# Estimates from a network trained on simulations for known or invented materials

Calculations on a-AlMgSiTiOx (Al:Mg:Si:Ti = 47:23:18:12) with an ML model of a learned potential yield a mass density ρm of 2.87 g/cm3.
Calculations on a-AlSiBOx (Al:Si:B = 43:35:22) with ML-r²SCAN+rVV10 (remark: a learned potential made the glass) yield a material density of 2.43 g/cm3.
With ML-r²SCAN+rVV10, we obtain for Ti10H20Cl2CuN4O10 [P-1] a mh* of 16.4 m₀.
Calculations on bilayer ScSe3 with ML-r²SCAN+rVV10 (remark: this method failed a lab check) yield a work of adhesion (Wad) of 0.380 J m-2.
Calculations on HoNaTe2 [R-3m] with ML-r²SCAN+rVV10 yield a mh* of 0.54 m₀.
With ML-hybrid DFT (HSE06), we obtain for Cu3SeO8 [Cmmm] a predicted energy band gap of 0.00 eV.
With ML-DFT (r2SCAN), we obtain for Rh6Pt3Ca2Sr5 [P422] a shear elastic modulus of 33.9 GPa.
Calculations on Ni5Ce2C3 [P4/mbm] with ML-DFT (r2SCAN) yield a bulk resistivity at room temperature of 87 μΩ-cm.
With ML-DFT (r2SCAN), we obtain for yttrium dissolved at low concentration in W an impurity solution energy relative to its pure element of 2.49 eV.
Calculations on a Co(0001) coating on Al-terminated Nb2AlC(0001) (211 MAX structure) with ML-r²SCAN+rVV10 (remark: this method failed a lab check) yield a separation work of 4.08 J m-2.
With ML-r²SCAN+U, we obtain for VTaScO6 [P4_2nm] a mh* of 8.9 m₀.
Calculations on Ba8FeTe6 [Pmmn] with ML-DFT (r2SCAN) yield a shear elastic modulus of 14.9 GPa.